Estimated by a model fitted to DFT

According to surrogate r2SCAN, mobile interstitial As [+1] in CaF2 (Fm-3m) (fluorite-type) has a migration barrier of 0.97 eV.

According to ML-estimated HSE06, Hf atom at an interstitial site in charge state 0 in BAs (F-43m) (zinc-blende) has a migration barrier of 2.63 eV.

According to ML-predicted r2SCAN, Ba(Zn) diffusing via V(Zn), q = -2 in ZnSe (zinc-blende) has a rate-limiting migration barrier of 1.94 eV.

At the surrogate r2SCAN level, interstitial Zr diffusion in LiTaO3 (R3c) (rhombohedral, charge +4) shows a migration enthalpy of 3.5 eV.

According to surrogate r2SCAN meta-GGA, migration of the vanadium interstitial in ZnS (#216) (zinc-blende, 1+ charge state) has a migration barrier of 0.96 eV.

At the surrogate r2SCAN level, substitutional As on the O sublattice diffusing with a O vacancy [+1] in Y2O3 (bixbyite) shows a kinetic barrier to long-range diffusion of 1.98 eV.

At the surrogate r2SCAN level, interstitial Au atoms with charge +3 in YOF (R-3m) (rhombohedral) shows a hopping barrier for long-range diffusion of 1.9 eV.

At the ML-estimated r2SCAN level, Ar migration by the interstitial mechanism in GaSb (F-43m) (zinc-blende, charge 0) shows a kinetic barrier to long-range diffusion of 0.97 eV.

At the ML-predicted r2SCAN level, the Ta interstitial in charge state 0 in germanium shows a migration barrier of 1.84 eV.

According to ML-estimated r2SCAN, Co interstitial in the 0 charge state in BN (P63/mmc) (hexagonal) has a kinetic barrier to long-range diffusion of 0.16 eV.

At the ML-estimated r2SCAN level, the Pd interstitial carrying total charge +2 in Cu2O (cuprite) shows a migration barrier of 0.95 eV.

According to ML-estimated r2SCAN, Ag_int in the +1 charge state in ZrO2 (tetragonal) has a kinetic barrier to long-range diffusion of 1.7 eV.

According to surrogate HSE06, Pd migration by the interstitial mechanism in GeO2 (P42/mnm) (rutile, charge +2) has a kinetic barrier to long-range diffusion of 0.91 eV.

At the ML-estimated r2SCAN level, vacancy-assisted Si on Ga sites (with V_Ga), q = -2 in zinc-blende GaP shows a migration enthalpy of 2.5 eV.

At the surrogate r2SCAN level, the Mn interstitial in the +3 charge state in ZnO (wurtzite) shows a hopping barrier for long-range diffusion of 0.87 eV.

At the ML-r2SCAN level, N(i)(-3) in LaAlO3 (R-3c) (rhombohedral) shows a migration energy of 1.63 eV.